These calculated values have been blurred a little, so none is exact

approximate r²SCAN run on β-Ga₂O₃ in C2/m, diffusion of O-site F via O vacancies, triply positive (remark: The guest and the vacancy have formal charges of one sign, so they may repel, and be kept together only by the definition) finished: barrier to migration in the [0 1 0] direction = 1.51 eV
approximate HSE06 run on 4H-SiC in P63mc, B on Si's site next to interstitial F (remark: B_Si–F_i can rearrange into a lower defect) finished: (0/2−) thermodynamic transition level above the valence band edge = 2.32 eV
approximate r²SCAN run on zinc blende BN in F4̄3m, migration of the Ag interstitial, net charge 0, unpaired electrons: 1 finished: 3D migration energy barrier Em = 2.33 eV
approximate HSE06 run on wurtzite AlN, Hf–Ti complex (Hf_Al–Ti_Al) finished: (+/0) thermodynamic transition level above the valence band edge = 4.3 eV
approximate r²SCAN run on zinc blende GaAs in F4̄3m, migration of the N interstitial, net charge 0, unpaired electrons: 1 finished: 3D migration energy barrier Em = 0.77 eV
approximate r²SCAN run on bulk 2H-WSe₂ in P6₃/mmc, migration of the Cu interstitial, singly positive finished: migration barrier within the (0 0 1) plane = 0.04 eV
approximate r²SCAN run on θ-Al₂O₃ in C2/m, migration of the Ga interstitial, singly positive finished: barrier to migration in the [0 1 0] direction = 0.87 eV
approximate HSE06 run on rutile SnO₂ in P4₂/mnm, Ta–vacancy complex (Ta_Sn–Va_Sn) (remark: Ta_Sn–v_Sn(+1) can rearrange into a lower defect; the host may rearrange around Ta_Sn–v_Sn(+1); Ta_Sn–v_Sn can rearrange into a lower defect; v_Sn(0) can rearrange into a lower defect; the host may rearrange around v_Sn(0); v_Sn can rearrange into a lower defect) finished: binding energy Eb (positive if bound) for Ta_Sn⁺ + Va_Sn⁰ ⇌ (Ta_Sn-Va_Sn)⁺ = 1.67 eV
approximate HSE06 run on monoclinic HfO₂, S–O complex (S_O–Oᵢ) (remark: S_O–O_i(0) has rearranged away from the named sites) finished: binding energy Eb (positive if bound) for neutral pair from neutral constituents = 2.09 eV
approximate HSE06 run on wurtzite BeO in P6₃mc, diffusion of Be-site Ga via Be vacancies, singly negative finished: migration barrier within the (0 0 1) plane = 2.01 eV
approximate HSE06 run on zinc blende Si₀.₅Ge₀.₅, B–vacancy complex (B_Si–Va_Si), an ordered alloy (remark: B_Si–v_Si can rearrange into a lower defect) finished: (−/2−) thermodynamic transition level below the conduction band edge = 0.28 eV
approximate HSE06 run on wurtzite GaN in P6₃mc, Sc–N complex (Sc_Ga–Nᵢ) finished: (0/−) thermodynamic transition level above the valence band edge = 2.37 eV
approximate r²SCAN run on ZrO2 in P21/c, Sb migration by the interstitial mechanism, monoclinic, charge +5 (remark: r2SCAN's barrier changed by -0.31 eV from the smaller supercell to the larger, so it may not be converged in the cell's size) finished: barrier to migration in the [1 0 1] direction = 2.49 eV
approximate r²SCAN run on bixbyite Sc₂O₃ in Ia3̄, migration of the He interstitial, net charge 0 finished: 3D migration energy barrier Em = 1.5 eV
approximate r²SCAN run on hcp Co in P6₃/mmc, diffusion of Co-site Mn via Co vacancies finished: 3D migration energy barrier Em = 0.72 eV
approximate HSE06 run on copper oxide (Cu₂O) in Pn3̄m, N–Na complex (N_O–Na_Cu) finished: binding energy Eb (positive if bound) for N_O⁻ + Na_Cu⁰ ⇌ (N_O-Na_Cu)⁻ = -0.65 eV
approximate HSE06 run on bixbyite Y₂O₃, Hf–vacancy complex (Hf_Y–Va_O) finished: binding energy Eb (positive if bound) for Hf_Y⁰ + Va_O⁰ ⇌ (Hf_Y-Va_O)⁰ = 0.55 eV
approximate HSE06 run on HfZrO4 in Pc, Ti on Hf's site, an ordered alloy finished: (0/−) thermodynamic transition level below the conduction band edge = 2.44 eV
approximate HSE06 run on MgO in Fm-3m, F on O's site next to Ti on Mg's site finished: (3+/2+) thermodynamic transition level above the valence band edge = 2.19 eV
approximate HSE06 run on α-quartz SiO₂, Ga–N complex (Ga_Si–N_O) finished: (+/0) thermodynamic transition level above the valence band edge = 1.75 eV
approximate HSE06 run on wurtzite ZnO, Al–Li complex (Al_Zn–Li_Zn) (remark: Li_Zn probably holds its hole too weakly here) finished: binding energy Eb (positive if bound) for Al_Zn⁺ + Li_Zn⁻ ⇌ (Al_Zn-Li_Zn)⁰ = 0.68 eV
approximate r²SCAN run on anatase TiO₂ in I4₁/amd, diffusion of Ti-site W via Ti vacancies, doubly negative finished: barrier to migration in the [1 0 0] direction = 2.54 eV
approximate HSE06 run on C in Fd-3m, Si on C's site next to Sn on C's site finished: (2+/+) thermodynamic transition level above the valence band edge = 1.01 eV
approximate HSE06 run on diamond cubic Si, Pt–O complex (Pt_Si–Oᵢ) finished: binding energy Eb (positive if bound) for Pt_Si⁰ + Oᵢ⁰ ⇌ (Pt_Si-Oᵢ)⁰ = 0.58 eV
approximate HSE06 run on indium gallium zinc oxide (InGaZnO₄) in P2/m, N–vacancy complex (N_O–Va_Zn), an ordered alloy (remark: the host may rearrange around N_O–v_Zn(+1); N_O–v_Zn can rearrange into a lower defect) finished: (+/2−) thermodynamic transition level above the valence band edge = 2.22 eV
approximate r²SCAN run on zinc blende BAs in F4̄3m, migration of the Ca interstitial, doubly positive finished: 3D migration energy barrier Em = 2.28 eV
approximate r²SCAN run on diamond-cubic Ge in Fd3̄m, diffusion of Ge-site Ga via Ge vacancies, doubly negative, unpaired electrons: 1 (remark: The final single points moved r2SCAN's barrier by -0.14 eV, so it depends on the k-points, or on which electronic state a run finds; At the lowest form or the saddle a carrier is only weakly bound, and spreads over much of the supercell; The program warned of excitonic_instability at the lowest form or on the highest hop, so an electronic state may not be the lowest) finished: 3D migration energy barrier Em = 0.96 eV
approximate r²SCAN run on Al in Fm-3m, Re migration by the vacancy mechanism, fcc, on Al's site, paired with a vacancy of Al (remark: The lowest form has the vacancy as far from the guest as the definition allows, so they may repel, and be kept together only by the definition) finished: 3D migration energy barrier Em = 2.82 eV
approximate HSE06 run on A-La₂O₃, H–H complex (Hᵢ–Hᵢ) finished: binding energy Eb (positive if bound) for Hᵢ⁻ + Hᵢ⁻ ⇌ (Hᵢ-Hᵢ)²⁻ = 0.02 eV
approximate HSE06 run on α-quartz GeO₂ in P3₁21, migration of the Cl interstitial, singly positive finished: barrier to migration in the [0 0 1] direction = 0.88 eV
approximate HSE06 run on zinc blende AlAs in F4̄3m, C–C complex (C_As–C_As) finished: binding energy Eb (positive if bound) for Fermi level in the middle of the gap = -0.66 eV
approximate HSE06 run on 2H-MoS₂, C–F complex (C_S–F_S) finished: (0/−) thermodynamic transition level above the valence band edge = -0.18 eV